## Zr3Mo on amorphous HfO2
ML-r2SCAN results
remark: a learned potential made the glass
unrelaxed work of separation: 3.52 J/m²